1. Ag1 Sm1 Te2 (space group P2₁/c, No. 14), antisite samarium on the tellurium sublattice (SmTe): ML-DD-RSH-CAM (remark: further charges may be stable; 4f levels left out) transition level above valence band (+1/0) 0.94 eV